Surrogate-model predictions

Q: What does ML-estimated r²SCAN+rVV10 give for C2 Ni5Ge3(100)/Ccce AuSn4(010)?
A: The work of interfacial separation is 2.36 J/m².

Q: What does ML-estimated r²SCAN+rVV10 give for Pnma iridium monosilicide (011)/Pm-3m SrTl(110)?
A: The work of interfacial separation is 2.22 J/m².

Task: estimate the ML-estimated r²SCAN+rVV10 result for P63/mmc PtSb(10-10) on I4/mmm MoSi2(101).
Answer: work of interfacial separation 2.14 J/m²

Q: What does ML-estimated r²SCAN+rVV10 give for P-62m TaN(10-10) on P63/mcm Hf5Si3(0001)?
A: The work of interfacial separation is 4.35 J/m².

Task: estimate the ML-estimated r²SCAN+rVV10 result for Re(0001) on Nb2O5(100) (B-type pentoxide structure) (remark: this method failed a lab check: a work of adhesion's change between two substrates).
Answer: work of separation (WoS) 1.46 J/m²

Q: What does ML-estimated r²SCAN+rVV10 give for I41md niobium phosphide (103)/P-3m1 titanium ditelluride (0001)?
A: The work of interfacial separation is 0.57 J/m².

Q: What does ML-estimated r²SCAN+rVV10 give for Im-3m sodium(100)/Pnma strontium zirconate (010) (remark: this method failed a lab check: work of separation)?
A: The work of interfacial separation is 0.95 J/m².

Task: estimate the ML-estimated r²SCAN+rVV10 result for Fddd titanium disilicide (001)/P63/mmc holmium(0001).
Answer: work of interfacial separation 3.07 J/m²